ML estimates for real and hypothetical materials

According to ML-r2SCAN+rVV10, CaCdMg2S4 (calcium cadmium magnesium sulfide) (space group I-42m) has an isotopically pure average lattice thermal conductivity at 300 K (r2SCAN, BTE) of 6.2 W/m-K.

According to ML-r2SCAN+U, Sr3NiSb2O9 (space group P63/mmc) (at 300 K) has a κ_lat without phonon-isotope scattering of 1.39 W/m-K.